Estimated by a model fitted to DFT

When the tin-selenium pair (Sn_Al–Se_N) in wurtzite AlN is calculated with ML-estimated HSE06, the association energy for Se_N^{1+} + Sn_Al^{1+} ⇌ (Se_N-Sn_Al)^{2+} (energy released on pairing) is -0.71 eV.
We ran ML-estimated HSE06 on In on Hf's site next to P on O's site in monoclinic HfO2 [P21/c] and found that its association energy for In_Hf^{1-} + P_O^{5+} ⇌ (In_Hf-P_O)^{4+} (energy released on pairing) is 1.91 eV.
We ran ML-estimated HSE06 on the hydrogen-magnesium pair (H_i–Mg_Zn) in zinc-blende ZnSe [F-43m] (remark: shallow levels aren't counted) and found that its (1-/1+) CTL above the VBM is 1.7 eV.
When the hafnium-beryllium pair (Hf_La–Be_La) in A-La2O3 is calculated with ML-estimated HSE06 (remark: shallow levels aren't counted), the (0/2+) CTL below the CBM is 4.3 eV.
We ran ML-HSE06 on the lithium-fluorine pair (Li_i–F_O) in zincite (ZnO) and found that its association energy for Fermi level at the valence band maximum (energy released on pairing) is -0.54 eV.
When ruthenium hopping between interstitial positions in wurtzite BeO (+1 charge state) is calculated with estimated r2SCAN, the migration barrier is 1.61 eV.
When La on Hf's site next to interstitial F in HfZrO4 [Pc] (an ordered alloy) is calculated with estimated HSE06 (remark: shallow levels aren't counted), the (0/1+) CTL above the VBM is 0.6 eV.
We ran estimated HSE06 on the calcium–vacancy pair moving on the boron sublattice in zinc-blende BN (-4 charge state) and found that its migration barrier is 3.6 eV.
We ran ML-estimated HSE06 on the lithium-gallium pair (Li_i–Ga_i) in wurtzite GaN [P63mc] (remark: shallow levels aren't counted) and found that its (2+/4+) CTL above the VBM is 1.54 eV.
When Nb on Ga's site next to Se on P's site in zinc-blende GaP [F-43m] is calculated with estimated HSE06, the association energy for Nb_Ga^{0} + Se_P^{1+} ⇌ (Nb_Ga-Se_P)^{1+} (energy released on pairing) is 0.38 eV.
We ran ML-predicted HSE06 on the gallium-arsenic pair (Ga_C–As_Si) in 4H-SiC [P63mc] and found that its association energy for Fermi level in the middle of the gap (energy released on pairing) is 1.05 eV.
We ran surrogate HSE06 on the chlorine-vacancy pair (Cl_i–V_Ga) in zinc-blende GaAs [F-43m] (remark: shallow levels aren't counted) and found that its (1-/0) CTL below the CBM is 1.01 eV.
When the niobium-carbon pair (Nb_Si–C_Si) in α-quartz SiO2 [P3221] is calculated with ML-HSE06, the association energy for C_Si^{0} + Nb_Si^{0} ⇌ (C_Si-Nb_Si)^{0} (energy released on pairing) is 0.98 eV.
We ran ML-HSE06 on Ag on Al's site next to a vacancy of Al in θ-Al2O3 [C2/m] and found that its association energy for Fermi level at the conduction band minimum (energy released on pairing) is -1.76 eV.
When the yttrium-carbon pair (Y_In–C_As) in CuAu-I ordered In0.5Ga0.5As [P-4m2] (ordered alloy phase) is calculated with estimated HSE06, the association energy for C_As^{1-} + Y_In^{0} ⇌ (C_As-Y_In)^{1-} (energy released on pairing) is 0.17 eV.
When the phosphorus-copper pair (P_C–Cu_C) in cubic diamond (C) is calculated with surrogate HSE06 (remark: shallow levels aren't counted), the (0/1+) CTL above the VBM is 0.48 eV.